A fitted model's guesses for known or invented materials.

Compound, Method, Remark, Modulus of elasticity [GPa]
melt-quenched amorphous In-Ge-Zn-O (cation ratio In:Ge:Zn = 73:16:11), ML-r²SCAN+rVV10, a learned potential made the glass, 102
amorphous Ag32As14S42Se12, ML-r²SCAN+rVV10, a learned potential made the glass, 30.8
amorphous Ge12Se43Te45, ML-r²SCAN+rVV10, a learned potential made the glass, 16.6
"melt-quenched amorphous antimony-tellurium-selenium (7 at.% Sb, 32 at.% Te and 61 at.% Se)", ML-r²SCAN+rVV10, a learned potential made the glass, 16.2
melt-quenched amorphous Si-Y-B-O (cation ratio Si:Y:B = 42:30:28), ML-r²SCAN+rVV10, a learned potential made the glass, 74
amorphous Hf60B28Si12 oxide, ML-r²SCAN+rVV10, a learned potential made the glass, 109
amorphous Al25Se26Te49, ML-r²SCAN+rVV10, a learned potential made the glass, 22.6
"melt-quenched amorphous tungsten-tellurium-selenium (19 at.% W, 11 at.% Te and 70 at.% Se)", ML-r²SCAN+rVV10, a learned potential made the glass, 21.8